Within an ML model of a dielectric-dependent hybrid + SOC, LaScO3/PbZrO3 on YLuO3(001) (remark: this method failed a lab check) is found to have an electron barrier from the first layer into the second of -2.13 eV.

a CaHfxSn1−xO3 (x = 0.25)/PbTixGe1−xO3 (x = 0.5) heterostructure grown on CaSnO3(001) was studied in an ML model of a dielectric-dependent hybrid + SOC (remark: this method failed a lab check), where its electron barrier from the first layer into the second equals -0.85 eV.